Output of a DFT surrogate for materials that may not exist

Task: estimate the ML-r2SCAN+rVV10 result for a-Zr-H-N (41 at.% H and 11 at.% N, balance Zr, mass density 1.746 g cm⁻³) (remark: a learned potential made the glass).
Answer: formation energy per atom (E_form) -0.77 eV/atom

Q: What does ML-r2SCAN+rVV10 give for amorphous Sn77Hf13Zn10 oxide (remark: a learned potential made the glass)?
A: The formation energy per atom (E_form) is -1.99 eV/atom.

Q: What does ML-r2SCAN+rVV10 give for a-La-Ga-O (cation ratio La:Ga = 89:11) (remark: a learned potential made the glass)?
A: The formation energy per atom (E_form) is -3.51 eV/atom.

Q: What does ML-r2SCAN+rVV10 give for a-Ge-Se-Sb (41 at.% Se and 12 at.% Sb, balance Ge) (remark: a learned potential made the glass)?
A: The formation energy per atom (E_form) is -0.06 eV/atom.

Task: estimate the ML-r2SCAN+rVV10 result for a-HfLuON (35.5 at.% Hf, 3.5 at.% Lu, 30.5 at.% O and 30.5 at.% N) (remark: a learned potential made the glass).
Answer: formation energy per atom (E_form) -2.70 eV/atom

Task: estimate the ML-r2SCAN+rVV10 result for amorphous tin zinc silicon oxide (Zn/(Sn+Zn+Si) = 0.22, Si/(Sn+Zn+Si) = 0.19) (remark: a learned potential made the glass).
Answer: formation energy per atom (E_form) -1.94 eV/atom

Task: estimate the ML-r2SCAN+rVV10 result for amorphous boron tantalum oxide (Ta/(B+Ta) = 0.3) (remark: a learned potential made the glass).
Answer: formation energy per atom (E_form) -2.68 eV/atom

Q: What does ML-r2SCAN+rVV10 give for amorphous Al67Mg20Ti13 oxide (remark: a learned potential made the glass)?
A: The formation energy per atom (E_form) is -3.19 eV/atom.

Q: What does ML-r2SCAN+rVV10 give for amorphous silicon scandium zirconium oxide (Sc/(Si+Sc+Zr) = 0.26, Zr/(Si+Sc+Zr) = 0.09) (remark: a learned potential made the glass)?
A: The formation energy per atom (E_form) is -3.20 eV/atom.

Q: What does ML-r2SCAN+rVV10 give for amorphous bismuth niobium oxide (Nb/(Bi+Nb) = 0.25) (remark: a learned potential made the glass)?
A: The formation energy per atom (E_form) is -1.82 eV/atom.

Q: What does ML-r2SCAN+rVV10 give for a-SiC0.767N0.558 (mass density 2.998 g cm⁻³) (remark: a learned potential made the glass)?
A: The formation energy per atom (E_form) is -0.22 eV/atom.

Q: What does ML-r2SCAN+rVV10 give for a-Te-S-In (36 at.% S and 21 at.% In, balance Te) (remark: a learned potential made the glass)?
A: The formation energy per atom (E_form) is -0.25 eV/atom.